Estimated by a model fitted to DFT

{"formula": "o-HfO2", "sg": "Pca21", "case": "Cr atom at an interstitial site beside Be on the Hf site", "xc": "estimated HSE06", "remark": "shallow levels aren't counted", "thermodynamic 0/-1 level above the valence band [eV]": 3.67}